Predictions of a model fitted to DFT for known or invented materials:

When Fm-3m LaSb(100)/Fm-3m CdF2(111) is calculated with ML-r²SCAN+rVV10 (remark: this method failed a lab check), the interface separation energy is 0.9 J/m2.
When Pm-3m PaIr3(100)/R-3m RbTmS2(10-14) is calculated with ML-r²SCAN+rVV10 (remark: this method failed a lab check), the interface separation energy is 1.9 J/m2.
When I-42d CdGeAs2(110)/Pmc2_1 AlInN2(100) [wurtzite (11-20)] is calculated with ML-r²SCAN+rVV10 (remark: this method failed a lab check), the interface separation energy is 1.4 J/m2.
When Pbcn Mo2C(101)/F-43m InP(111)A, fit 2 is calculated with ML-r²SCAN+rVV10 (remark: this method failed a lab check), the interface separation energy is 3.0 J/m2.